Estimated by a model fitted to DFT

formula	theory	remark	result
cubic ScS(100)/rock-salt ThGe(100) interface	surrogate r2SCAN+rVV10	-	work per unit area to separate the interface into two free surfaces 1.1 J m⁻²
tetragonal CoPt(100)/trigonal AgScSe2(10-12) interface	surrogate r2SCAN+rVV10	this method failed a lab check: work of separation	work per unit area to separate the interface into two free surfaces 2.2 J m⁻²
P42/mnm Ti2N(110) on P63mc CdBr2(0001)	surrogate r2SCAN+rVV10	this method failed a lab check: work of separation	work per unit area to separate the interface into two free surfaces 1.5 J m⁻²
R-3m BaNiF6(10-10) on I222 Ag2BaSnSe4(001)	surrogate r2SCAN+rVV10	-	work per unit area to separate the interface into two free surfaces 0.8 J m⁻²
L12 ThRh3(110)/cubic BP(110) interface	surrogate r2SCAN+rVV10	this method failed a lab check: work of separation	work per unit area to separate the interface into two free surfaces 3.7 J m⁻²
orthorhombic TiSi(210)/β-Co(100) interface	surrogate r2SCAN+rVV10	-	work per unit area to separate the interface into two free surfaces 4.6 J m⁻²
D8m W5Si3(110)/tetragonal Si3Ge(112) [diamond structure (110)] interface	surrogate r2SCAN+rVV10	this method failed a lab check: work of separation	work per unit area to separate the interface into two free surfaces 3.2 J m⁻²
MgB2(10−11) (aluminium diboride type)/Ga(010) interface	surrogate r2SCAN+rVV10	this method has passed no lab check, and failed one on pairs that react	reversible work per unit area to separate the interface into two free surfaces 2 J m⁻²
cubic YSe(100)/B1 MgO(100) interface	surrogate r2SCAN+rVV10	this method failed a lab check: work of separation	work per unit area to separate the interface into two free surfaces 0.4 J m⁻²
hexagonal NbB2(10-11)/hexagonal MgB2(10-10) interface	surrogate r2SCAN+rVV10	-	work per unit area to separate the interface into two free surfaces 3.3 J m⁻²
Chevrel-phase Mo3Te4(10-11)/cubic Lu2Ti2O7(100) interface	surrogate r2SCAN+rVV10	this method failed a lab check: work of separation	work per unit area to separate the interface into two free surfaces 0.9 J m⁻²
β-Co(111)/α-Al(110) interface	surrogate r2SCAN+rVV10	-	work per unit area to separate the interface into two free surfaces 3.3 J m⁻²
orthorhombic Pt2Ge3(001)/face-centered cubic Ac(110) interface	surrogate r2SCAN+rVV10	-	work per unit area to separate the interface into two free surfaces 2.4 J m⁻²
orthorhombic Ta5B6(010)/monoclinic TaTe2(20-1) interface	surrogate r2SCAN+rVV10	-	work per unit area to separate the interface into two free surfaces 1.1 J m⁻²
ZnO(11−20) (wurtzite type)/Ca(001) interface	surrogate r2SCAN+rVV10	this method failed a lab check: a work of adhesion's change between two substrates	reversible work per unit area to separate the interface into two free surfaces 1.8 J m⁻²
Pm-3m ScPt(110) on I-43d Cu15Si4(100)	surrogate r2SCAN+rVV10	-	work per unit area to separate the interface into two free surfaces 2.9 J m⁻²